crystal  symmetry  method  E_coh [eV per atom]
PaLi₂S₃  C2/m  ML-r2SCAN+rVV10  4.97